Surrogate-model predictions

BaHfN₂ (001) (P4/nmm)/Ba₂BiSbO₆ (10-14) (R-3) by ML-predicted r2SCAN+rVV10 => W_sep 0.69 J/m2
YP (100) (Fm-3m)/ZrPtGe (101) (Pnma) by ML-predicted r2SCAN+rVV10 => W_sep 1.74 J/m2
Li (110) (Im-3m)/ScTe (10-13) (P6₃/mmc) by ML-predicted r2SCAN+rVV10 => W_sep 1.07 J/m2
TiW (100) (Fd-3m) [bcc (100)]/MgSb₂O₆ (100) (P4₂/mnm) by ML-predicted r2SCAN+rVV10 (remark: this method failed a lab check: work of separation) => W_sep 4.15 J/m2